Machine-learning estimates for possibly hypothetical materials

ML-r²SCAN+rVV10 predicts that TiO<sub>2</sub>-La<sub>2</sub>O<sub>3</sub>-PbO-SiO<sub>2</sub> glass (15.6 mol% La<sub>2</sub>O<sub>3</sub>, 10.4 mol% PbO and 8.1 mol% SiO<sub>2</sub>, balance TiO<sub>2</sub>) (remark: a learned potential made the glass) has a ΔE<sub>form</sub> of -3.34 eV per atom.

ML-r²SCAN+rVV10 gives Ti<sub>0.43</sub>Zr<sub>0.32</sub>Si<sub>0.25</sub>O<sub>2</sub> glass (remark: a learned potential made the glass) a ΔE<sub>form</sub> of -3.31 eV per atom.

ML-r2SCAN gives P<sub>55</sub>Si<sub>10</sub>Ta<sub>35</sub> glass (remark: a learned potential made the glass) a ΔE<sub>form</sub> of -0.42 eV per atom.

ML-r²SCAN+rVV10 gives SnO<sub>2</sub>-WO<sub>3</sub>-In<sub>2</sub>O<sub>3</sub> glass (37.6 mol% WO<sub>3</sub> and 17.6 mol% In<sub>2</sub>O<sub>3</sub>, balance SnO<sub>2</sub>) (remark: a learned potential made the glass) a ΔE<sub>form</sub> of -1.94 eV per atom.

ML-r²SCAN+rVV10 gives As<sub>5</sub>Se<sub>46</sub>Te<sub>49</sub> glass (remark: a learned potential made the glass) a ΔE<sub>form</sub> of 0.10 eV per atom.

ML-r2SCAN gives B<sub>35</sub>Fe<sub>59</sub>N<sub>6</sub> glass (remark: a learned potential made the glass) a ΔE<sub>form</sub> of -0.02 eV per atom.

ML-r2SCAN predicts that non-crystalline B<sub>13</sub>Co<sub>22</sub>Fe<sub>52</sub>Ta<sub>13</sub> (remark: a learned potential made the glass) has a ΔE<sub>form</sub> of 0.04 eV per atom.

ML-r²SCAN+rVV10 gives HfO<sub>2</sub>-SiO<sub>2</sub>-Ta<sub>2</sub>O<sub>5</sub> glass (34.4 mol% SiO<sub>2</sub> and 7.5 mol% Ta<sub>2</sub>O<sub>5</sub>, balance HfO<sub>2</sub>) (remark: a learned potential made the glass) a ΔE<sub>form</sub> of -3.35 eV per atom.

ML-r²SCAN+rVV10 gives Ga<sub>53</sub>Ge<sub>12</sub>Te<sub>35</sub> glass (remark: a learned potential made the glass) a ΔE<sub>form</sub> of -0.12 eV per atom.

ML-r2SCAN predicts that non-crystalline Al<sub>62</sub>Ta<sub>38</sub> (remark: a learned potential made the glass) has a ΔE<sub>form</sub> of -0.08 eV per atom.

ML-r²SCAN+rVV10 gives amorphous Nb61Mo39 oxide (remark: a learned potential made the glass) a ΔE<sub>form</sub> of -2.59 eV per atom.

ML-r²SCAN+rVV10 gives Ge<sub>58</sub>S<sub>14</sub>Se<sub>28</sub> glass (remark: a learned potential made the glass) a ΔE<sub>form</sub> of -0.07 eV per atom.